Estimates for ideal, clean interfaces

film of TiGa₃(112) on rhombohedral Al₂O₃(112̄3); ML-r²SCAN+rVV10 (remark: this method failed a lab check: work of separation); work of separation 1.33 J/m²
P-62m TaN(11-20) on Fm-3m LiBr(100); ML-r²SCAN+rVV10 (remark: this method failed a lab check: work of separation); work of separation 0.28 J/m²
film of LaPd₃(110) on LaOF(100); ML-r²SCAN+rVV10 (remark: this method failed a lab check: work of separation); work of separation 1.7 J/m²
film of KTbS₂(101̄4) on MgSiAs₂(001); ML-r²SCAN+rVV10; work of separation 0.66 J/m²
film of MnAl(001) on β-Co(111); ML-r²SCAN+rVV10; work of separation 4.53 J/m²
Re(0001) on top of C49-type TiSi₂(111); ML-r²SCAN+rVV10 (remark: this method has passed no lab check, and failed one on pairs that react); work of separation 3.97 J/m²
film of FeCo(110) on Sb₂Te(0001); ML-r²SCAN+rVV10; work of separation 1.7 J/m²
film of LaMg₃(111) on Ti₅Al₂C₃(0001); ML-r²SCAN+rVV10; work of separation 2.55 J/m²
film of Ti₂GaN(0001) on Na(110); ML-r²SCAN+rVV10; work of separation 1.65 J/m²
R-3 BaSnF6(11-20) on R-3m Cs2O(0001); ML-r²SCAN+rVV10; work of separation 0.46 J/m²
P63/mmc Pm(0001) on P6222 TaGe2(0001); ML-r²SCAN+rVV10; work of separation 2.95 J/m²
film of HfW₂(100) on PdAs₂(100); ML-r²SCAN+rVV10; work of separation 3.8 J/m²
film of FeCo(110) on CaNb₂O₆(100); ML-r²SCAN+rVV10 (remark: this method failed a lab check: work of separation); work of separation 0.51 J/m²
film of YSi(111) on Nb₃B₂(100); ML-r²SCAN+rVV10; work of separation 2.89 J/m²
film of Ta₂C(101̄0) on Mo₅Si₃(100); ML-r²SCAN+rVV10; work of separation 5.57 J/m²
film of Ti₃O(0001) on Pt₂Si₃(0001); ML-r²SCAN+rVV10; work of separation 4.27 J/m²
film of AlInAs₂(100) [zincblende (110)] on Cs₂SnCl₆(110); ML-r²SCAN+rVV10; work of separation 0.27 J/m²
film of hexagonal La(0001) on Ti₅Se₄(100); ML-r²SCAN+rVV10; work of separation 1.6 J/m²
film of NbAu₂(112̄0) on ZrPtGe(001); ML-r²SCAN+rVV10; work of separation 3.29 J/m²
Pnnm Zr2Se(100) on Pnma IrSi(011); ML-r²SCAN+rVV10; work of separation 2.22 J/m²
I41md NbAs(101) on Fm-3m Mg2Sn(110); ML-r²SCAN+rVV10 (remark: this method failed a lab check: work of separation); work of separation 1.66 J/m²
Nb(110) on LaInO3(100) (orthorhombic perovskite structure); ML-r²SCAN+rVV10 (remark: this method failed a lab check: a work of adhesion's change between two substrates); work of separation 3 J/m²
I41/amd WB(001) on P4132 Nb3Al2C(100); ML-r²SCAN+rVV10; work of separation 4.16 J/m²
film of TiAlN₂(110) [rock salt (100)] on BaMg₂P₂(101̄1); ML-r²SCAN+rVV10 (remark: this method failed a lab check: work of separation); work of separation 0.72 J/m²
film of MnAl(001) on FePt(100); ML-r²SCAN+rVV10; work of separation 5.06 J/m²
film of MoP₂(010) on KNdTe₂(0001); ML-r²SCAN+rVV10 (remark: this method failed a lab check: work of separation); work of separation 0.36 J/m²
film of ZrTe₃(001) on CaZrO₃(001); ML-r²SCAN+rVV10 (remark: this method failed a lab check: work of separation); work of separation 0.43 J/m²
film of Zn(0001) on PrCd(111); ML-r²SCAN+rVV10; work of separation 1.81 J/m²
Pbcn FeAl3Si2(100) on I4/mcm CsN3(112); ML-r²SCAN+rVV10 (remark: this method failed a lab check: work of separation); work of separation 0.61 J/m²
film of YGe(001) on Ti₃Ge(110); ML-r²SCAN+rVV10; work of separation 2.14 J/m²
P-3m1 TiSe2(0001) on Fddd TiGe2(111); ML-r²SCAN+rVV10; work of separation 0.5 J/m²
film of Cr(100) on NbB(001); ML-r²SCAN+rVV10; work of separation 4.33 J/m²